Estimates, from a fitted model

compound | ML-estimated longitudinal velocity [km s⁻¹]
Zn$_{0.4}$Mg$_{1.6}$Ge$_{0.79}$Sn$_{0.2}$Sb$_{0.01}$ (No. 225) = 5.4
Ca$_{2.99}$Mg$_{0.01}$Fe$_{1.92}$Al$_{0.08}$Ge$_{3}$O$_{12}$ = 7.3
CoDySb = 4.3
S$_{0.15}$Te$_{0.85}$ = 2.8
IrSmSn = 4.0
LaS$_{3}$Sc = 5.5
IrSV$_{2}$ (No. 194) = 5.4
DyNaSe$_{2}$ = 3.7
Zn$_{0.74}$Fe$_{0.18}$Mg$_{0.076}$Sr$_{0.004}$Al$_{1.99}$O$_{4}$ (No. 227) = 9
AlGaInSb$_{3}$ = 4.1
Si$_{0.85}$Sb$_{0.15}$Te = 3.0
AsBiTi$_{2}$ = 4.6
K$_{8}$Zn$_{13.9}$Cu$_{4.1}$Sb$_{28}$ = 3.4
Ti$_{0.95}$Ir$_{0.05}$O$_{2}$ (No. 136) = 9
Cu$_{2}$Mn$_{3}$Ti = 5.4
Pd$_{2}$Sb$_{2}$TiZn (No. 216) = 4.4
Be$_{1.99}$Pt$_{0.01}$B = 11